Estimates for ideal, clean interfaces

ZrPtGe (001) (Pnma) on ZrTe (112̄0) (P6̄m2) by estimated r²SCAN+rVV10 → work of separation (WoS) 2.7 J/m²
ZrSi (001) (Cmcm) on LiCoO₂ (0001) (R3̄m) by estimated r²SCAN+rVV10 (remark: this method failed a lab check: work of separation) → work of separation (WoS) 1 J/m²
V₂GaC (0001) (P6₃/mmc) on TiSe (101̄0) (P6₃/mmc) by estimated r²SCAN+rVV10 → work of separation (WoS) 3.1 J/m²
MnAs (101̄0) (P6₃/mmc) on PdCoO₂ (011̄5) (R3̄m) by estimated r²SCAN+rVV10 → work of separation (WoS) 1.9 J/m²
Ir (111) on BaO (110) (rock salt structure) by estimated r²SCAN+rVV10 (remark: this method failed a lab check: a work of adhesion's change between two substrates) → interfacial cleavage energy 1.2 J/m²
I4/mcm Zr2Ni(110) on Pm-3m YAg(110) by estimated r²SCAN+rVV10 → work of separation (WoS) 2.5 J/m²
Tl (101̄0) (P6₃/mmc) on MgTiO₃ (011̄2) (R3̄) by estimated r²SCAN+rVV10 (remark: this method failed a lab check: work of separation) → work of separation (WoS) 0.5 J/m²
Nb (110) (Im3̄m) on Ca₃BN₃ (110) (P4/mmm) by estimated r²SCAN+rVV10 (remark: this method failed a lab check: work of separation) → work of separation (WoS) 2 J/m²
Fm-3m TiC(100) on Im-3m Ta(100) by estimated r²SCAN+rVV10 → work of separation (WoS) 4 J/m²
BaTiO₃ (100) (P4mm) on BaMgF₄ (010) (Cmc2₁) by estimated r²SCAN+rVV10 → work of separation (WoS) 1.1 J/m²
Tm (0001) (P6₃/mmc) on YMg (110) (Pm3̄m) by estimated r²SCAN+rVV10 → work of separation (WoS) 2.2 J/m²
HfSi₂ (001) (Cmcm) on GaSb (110) (F4̄3m) by estimated r²SCAN+rVV10 (remark: this method failed a lab check: work of separation) → work of separation (WoS) 1.1 J/m²
SrPd₅ (0001) (P6/mmm) on MnIr (101) (P4/mmm) by estimated r²SCAN+rVV10 → work of separation (WoS) 4.1 J/m²
Fd-3m Bi2Ir2O7(100) on Im-3m W(110) by estimated r²SCAN+rVV10 → work of separation (WoS) 3.3 J/m²
GdGaO₃ (100) (Pnma) on NaMgF₃ (001) (Pnma) by estimated r²SCAN+rVV10 → work of separation (WoS) 2.1 J/m²
AuSn₄ (010) (Ccce) on SnTe (100) (Fm3̄m) by estimated r²SCAN+rVV10 (remark: this method failed a lab check: work of separation) → work of separation (WoS) 0.7 J/m²
P63/mmc Ru(10-11) on Pnma PbBr2(001) by estimated r²SCAN+rVV10 (remark: this method failed a lab check: work of separation) → work of separation (WoS) 1.1 J/m²
ZrB₂ (0001) (P6/mmm) on HoMg (100) (Pm3̄m) by estimated r²SCAN+rVV10 → work of separation (WoS) 4.1 J/m²
TiGe₂ (010) (Fddd) on Ti₂GaN (0001) (P6₃/mmc) by estimated r²SCAN+rVV10 → work of separation (WoS) 4.2 J/m²
NbRuSb (110) (F4̄3m) on RbCaF₃ (110) (Pm3̄m) by estimated r²SCAN+rVV10 → work of separation (WoS) 1.4 J/m²
Cmc21 Sr2Nb2O7(010) on I4/mmm Sr3Ti2O7(001) by estimated r²SCAN+rVV10 → work of separation (WoS) 1 J/m²
LaPd₃ (110) (Pm3̄m) on SrHfO₃ (001) (Pnma) by estimated r²SCAN+rVV10 (remark: this method failed a lab check: work of separation) → work of separation (WoS) 1.9 J/m²
F-43m TiCoSb(110) on Fm-3m RbH(110) by estimated r²SCAN+rVV10 → work of separation (WoS) 1.4 J/m²
Pm-3m ScPt(110) on P42/mnm TiO2(101) by estimated r²SCAN+rVV10 (remark: this method failed a lab check: work of separation) → work of separation (WoS) 2.3 J/m²
BaPd (010) (Cmcm) on BeSe (110) (F4̄3m) by estimated r²SCAN+rVV10 (remark: this method failed a lab check: work of separation) → work of separation (WoS) 0.6 J/m²
ThTe (110) (Pm3̄m) on CaZn₂P₂ (0001) (P3̄m1) by estimated r²SCAN+rVV10 (remark: this method failed a lab check: work of separation) → work of separation (WoS) 1.1 J/m²
P6/mmm VB2(10-12) on Pbam PbZrO3(001) by estimated r²SCAN+rVV10 (remark: this method failed a lab check: work of separation) → work of separation (WoS) 2.7 J/m²
Cd (0001) (P6₃/mmc) on LaRh₂ (111) (Fd3̄m) by estimated r²SCAN+rVV10 → work of separation (WoS) 2.3 J/m²
ZrTe (101̄0) (P6̄m2) on Cu (100) (Fm3̄m) by estimated r²SCAN+rVV10 → work of separation (WoS) 1.2 J/m²
Cs (110) (Im3̄m) on Pd₃Te₂ (110) (Cmcm) by estimated r²SCAN+rVV10 → work of separation (WoS) 1.3 J/m²
P4/mmm FePt(001) on Im-3m W(110) by estimated r²SCAN+rVV10 → work of separation (WoS) 5.7 J/m²
Hf (0001) on PbF₂ (110) (fluorite structure) by estimated r²SCAN+rVV10 (remark: this method failed a lab check: a work of adhesion's change between two substrates) → interfacial cleavage energy 2.5 J/m²